compound  space group  method  Debye temperature θD [K]
SmMg2Cu9  P63/mmc  ML-DFT-r2SCAN  339
NdPt4Mg  F-43m  ML-DFT-r2SCAN  265
SnPt2  Immm  ML-DFT-r2SCAN  231
CaRh6Sb4  P-6m2  ML-DFT-r2SCAN  297